{"compound": "RbNaAs3", "space_group": "Fmmm", "method": "ML-r2SCAN + SOC", "conduction-band spin splitting [meV]": 0}
{"compound": "C19H16AuClAs2", "space_group": "Cc", "method": "ML-r2SCAN + SOC", "conduction-band spin splitting [meV]": 2}
{"compound": "Rb₄LiPu₃O₁₂", "space_group": "Fmm2", "method": "ML-r2SCAN + SOC", "conduction-band spin splitting [meV]": 1}
{"compound": "KGaBr₄", "space_group": "P2₁2₁2₁", "method": "ML-r2SCAN + SOC", "conduction-band spin splitting [meV]": 0}
{"compound": "Rb3Y2Cl9", "space_group": "P-3m1", "method": "ML-r2SCAN + SOC", "conduction-band spin splitting [meV]": 0}
{"compound": "ordered Cs₁.₅K₁.₅Li₂TcO₆", "space_group": "P1̄", "method": "ML-r2SCAN + SOC", "conduction-band spin splitting [meV]": 0}
{"compound": "BaInGaS₄", "space_group": "Ama2", "method": "ML-r2SCAN + SOC", "conduction-band spin splitting [meV]": 0}
{"compound": "C₁₄H₁₈Cl₂N₆O₆", "space_group": "P1̄", "method": "ML-r2SCAN + SOC", "conduction-band spin splitting [meV]": 0}